# Neural-network predictions for real and hypothetical materials (not simulated directly)

## S16H20Co3N14O12 (space group P-1, No. 2)
ML-r2SCAN+rVV10 results
hydrostatic bulk modulus: 21 GPa

## ScTaO4 (scandium orthotantalate) (space group P-1, No. 2)
ML-DD-r2SCANH with spin-orbit coupling results
offset of the lowest direct gap above the band gap computed with DD-r²SCANH: 0.06 eV